Learned estimates of DFT results for known or invented materials:

At the ML-r²SCAN with HSE06's shift level, amorphous K30.2La25.7O25.2N19 (remark: a learned potential made the glass; this method failed a lab check) shows a predicted Tauc bandgap E_g of 2.38 eV.
According to ML-r²SCAN with HSE06's shift, amorphous Zr-Ti-Si-Nb-O (cation ratio Zr:Ti:Si:Nb = 50:29:12:9) (remark: a learned potential made the glass; this method failed a lab check) has a predicted Tauc bandgap E_g of 4.34 eV.